ML-vdW-DF-cx predicts that intermetallic SrLa<sub>6</sub>Al<sub>2</sub>Zn<sub>2</sub> in #191 has a heat of formation of -0.20 eV per atom.
ML-r²SCAN+rVV10 gives AcCdAsSe in #24 a heat of formation of -1.32 eV per atom.
ML-DFT-r2SCAN gives Co5Zn3In8 in P2/m a heat of formation of 0.05 eV per atom.
ML-DFT-r2SCAN gives Mn3Al9Ni8Pt4 in P-42m a heat of formation of -0.68 eV per atom.
ML-DFT-HSE06 predicts that PdSb<sub>2</sub>S<sub>4</sub> in #62 has a heat of formation of -0.30 eV per atom.
ML-DFT-r2SCAN predicts that magnesium titanium nitride (MgTi<sub>5</sub>N<sub>6</sub>) in #12 has a heat of formation of -1.84 eV per atom.
ML-DFT-r2SCAN gives TiSi<sub>5</sub>N<sub>8</sub> in #12 a heat of formation of -1.25 eV per atom.
ML-r²SCAN+rVV10 gives C<sub>12</sub>H<sub>18</sub>N<sub>4</sub>O<sub>2</sub> in #43 a heat of formation of -0.16 eV per atom.